The tabulated ML-estimated Debye temperature Θ_D of NdPt6Ge6 is 320 K.